Machine-learning estimates, not calculations

## SrIn2O4(100)/RbLuO2(0001)
estimated r²SCAN+rVV10 results
ideal work of separation (W_sep): 1.19 J m-2